Estimates for ideal, clean interfaces

P-31m BaSb2O6(10-12) covered by Fm-3m ZrO2(110) by surrogate r²SCAN+rVV10 → ideal work of separation (W_sep) 1.96 J m⁻²
P21/c Pt5Se4(001) on P63/mmc PtSb(10-10) by surrogate r²SCAN+rVV10 → ideal work of separation (W_sep) 0.92 J m⁻²
Fm-3m Co2MnSi(211) covered by Pmmn Ag3Sn(021) by surrogate r²SCAN+rVV10 → ideal work of separation (W_sep) 2.54 J m⁻²
R-3m BaSiF6(11-20) covered by R-3m PtCoO2(0001) by surrogate r²SCAN+rVV10 (remark: this method failed a lab check: work of separation) → ideal work of separation (W_sep) 0.91 J m⁻²
R-3 NiTiO3(0001) covered by P63mc PbI2(0001) [4H polytype] by surrogate r²SCAN+rVV10 → ideal work of separation (W_sep) 0.4 J m⁻²
Pnma Cd2GeAs4(001) covered by Pnma Ba3GeO(010) by surrogate r²SCAN+rVV10 → ideal work of separation (W_sep) 1.03 J m⁻²
P-421c Pd4S(001) covered by Fm-3m HfB12(110) by surrogate r²SCAN+rVV10 → ideal work of separation (W_sep) 4.35 J m⁻²
Pm-3m TiRe(110) on I-42m Cu2CdSiTe4(110) by surrogate r²SCAN+rVV10 (remark: this method failed a lab check: work of separation) → ideal work of separation (W_sep) 2.29 J m⁻²
F-43m GaSb(110) on C2/m MnPS3(001) by surrogate r²SCAN+rVV10 → ideal work of separation (W_sep) 0.21 J m⁻²
P63/mmc Cd(0001) covered by R-3m PtTe(0001) by surrogate r²SCAN+rVV10 → ideal work of separation (W_sep) 0.72 J m⁻²
P63/mmc Hf(0001) on Pnma SrCaSi(001) by surrogate r²SCAN+rVV10 (remark: this method failed a lab check: work of separation) → ideal work of separation (W_sep) 1.82 J m⁻²
P4/nmm ThOTe(001) covered by P-4m2 InGaAs2(001) [zincblende (100)] by surrogate r²SCAN+rVV10 → ideal work of separation (W_sep) 0.53 J m⁻²
Pna21 MgGeN2(010) covered by Fm-3m Fe3Si(110) by surrogate r²SCAN+rVV10 (remark: this method failed a lab check: work of separation) → ideal work of separation (W_sep) 2.4 J m⁻²
Pm-3m TiRe(100) covered by Pnnm Pd2B(010) by surrogate r²SCAN+rVV10 → ideal work of separation (W_sep) 4.46 J m⁻²
P63mc AlN(0001)A covered by F-43m SiC(111)A by surrogate r²SCAN+rVV10 → ideal work of separation (W_sep) 4.77 J m⁻²
I4/mmm WSi2(110) on F-43m SiC(110) by surrogate r²SCAN+rVV10 (remark: this method failed a lab check: work of separation) → ideal work of separation (W_sep) 3.02 J m⁻²